Surrogate-model predictions

With ML-predicted HSE06, we obtain for silicon substituting for oxygen neighboring aluminum substituting for hafnium in m-hafnia (remark: shallow levels aren't counted) a (3+/+) transition level above the valence band of 3.07 eV.